Estimates, from a fitted model

For each compound: ML-estimated band gap [eV]; ML-estimated volume per atom [Å^3]; ML-estimated total thermal conductivity [W/(cm K)]; ML-estimated enthalpy of formation [eV/atom]
ScCuCa0.021Sr0.009O2 is 4.0 12.9 0.054 -2.67
Zn2SnSiP4 is 1.9 21 0.115 -0.33
SrLa2MnO5 is 2.8 15.0 0.0203 -3.23
Cd0.25Hg0.75Te is 0.13 34 0.0107 -0.23
Li3Dy3WCl4O7 is 3.8 15.0 0.0162 -2.86
SrAs0.1P0.9 is 1.1 28 0.0167 -1.19
SnH5CI2.6Br0.4N2 is 1.7 20 0.0110 -0.31
Cd0.85Hg0.15Zn3Se4 is 2.1 24 0.0251 -0.79
Ca5P4 is 1.3 24 0.0251 -1.29
ZnGa2S2.55Te1.45 (I-42m) is 2.6 24 0.0307 -0.80
Al2MgSe4 (Fd-3m) is 3.3 22 0.0248 -1.22
CaCo0.63Ni0.37S2 is 1.0 19.3 0.0142 -1.38
La1.31Bi0.69S3 is 1.4 24 0.0087 -1.70
Ca3In2Ge3O12 is 4.3 12.4 0.051 -2.51
La3O4Br is 5.2 19.0 0.0358 -3.64
Rb2HIO is 4.5 29 0.0084 -1.50
YTa0.25Nb0.75O4 is 4.5 12.3 0.0270 -3.50
LiCrPbS0.97Se2.03 is 0.79 21 0.0075 -0.84
Ca4P2S is 1.9 24 0.0223 -1.61
Rb2InNaH0.04Br5.96 is 3.4 33 0.0055 -1.64
BaS0.92O0.08 is 3.5 32 0.0246 -2.40
CsCl0.98F0.02 is 8.2 36 0.0080 -2.31
HfTe0.5S1.5 is 1.0 25 0.0357 -1.59
Gd0.89Y0.11AlO3 is 7.1 10.5 0.0501 -3.72